trigonal Sc2AmFr3O6 (P-3m1) by ML-r²SCAN -> effective mass of a hole (m*_h) 9 m₀
tetragonal Sc4Y15SiSe12N3 (I4/mmm) by ML-r²SCAN -> heat of formation -1.8 eV/atom
higher manganese silicide Mn4Si7 by ML-r2SCAN, quasi-harmonic to first order -> mean linear thermal expansion coefficient at 300 K from r2SCAN 8 ×10⁻⁶ K⁻¹
rhombohedral RhZnF6 (R-3), at T = 300 K by ML-r2SCAN+U -> isotopically pure κ_ph 5 W/m-K
cubic RuTcNb2 (Fm-3m) by ML-r²SCAN -> heat of formation -0.3 eV/atom
orthorhombic CrVGdBa3O8 (P2_12_12_1) by ML-HSE -> estimated band gap E_g 2.7 eV
bilayer Al2Se3 by ML-r2SCAN+rVV10 (remark: this method failed a lab check) -> interlayer separation energy 0.25 J m-2
cubic InPt6Sc (Fm-3m) by ML-r²SCAN -> heat of formation -0.8 eV/atom
monoclinic GaCrV3B4 (Cm) by ML-r²SCAN -> modulus of elasticity in shear 182 GPa
amorphous Ti-Ta-Zr-O (cation ratio Ti:Ta:Zr = 44:37:19) by ML-r2SCAN with HSE06's shift (remark: a learned potential made the glass; this method failed a lab check) -> estimated Tauc gap energy E_T 4.3 eV
amorphous SiO2/HfO2 with an oxide layer of 75% W and 25% Hg by ML-r²SCAN (remark: a learned potential made the glass; this method failed a lab check; the HfO2 is largely crystalline) -> shift in threshold voltage -0.54 V
amorphous gallium-indium-tellurium (20 at.% Ga, 6 at.% In and 74 at.% Te) by ML-r2SCAN+rVV10 (remark: a learned potential made the glass) -> density 5.5 g/cm³
monoclinic TaZrCs3B2O9 (P2_1) by ML-r²SCAN -> estimated band gap E_g 4.4 eV
trigonal Ac2Nd4O9 (P-3c1), O self-interstitial (O_i) by ML-HSE (remark: further charges may be stable; 4f levels left out) -> (0/+1) level relative to the valence band maximum 0.5 eV
MnGa2TeS3 (P1), (011) surface by ML-r²SCAN -> VBM depth below vacuum 6.0 eV
rhombohedral Ga4HgAs4Se (R3m), Si substitutional on Ga (Si_Ga) by ML-HSE (remark: further charges may be stable) -> (-1/0) level relative to the valence band maximum 1.3 eV
YH2(111) with an AlGaN2(010) [wurtzite (10-10)] overlayer, lattice match 2 by ML-r2SCAN+rVV10 (remark: this method failed a lab check) -> work of interfacial separation 1.9 J m-2
CdZnO2 (P-421m) by ML-HSE -> estimated band gap E_g 1.5 eV
orthorhombic ThAgCsTe3 (Cmcm), (010) surface by ML-r²SCAN -> VBM depth below vacuum 2.8 eV
triclinic BiRePaCs5O11 (P1), Nb substitutional on Pa (Nb_Pa) by ML-r2SCAN with HSE06 band edges (remark: further charges may be stable) -> (0/+1) level relative to the valence band maximum 1.6 eV
BiAl2CdS4 (P2/m) by ML-HSE -> estimated band gap E_g 0.0 eV
C13H22N2O2 (P-1) by ML-r2SCAN+U and HSE06 -> low-frequency dielectric constant 3.7
NdRu3B2 (P6/mmm), (10-11) surface by ML-RPBE -> DFT-RPBE adsorption energy E_ads of O -1.1 eV
monoclinic BeAg2Sb2S5 (C2/m) by ML-HSE -> estimated band gap E_g 1.6 eV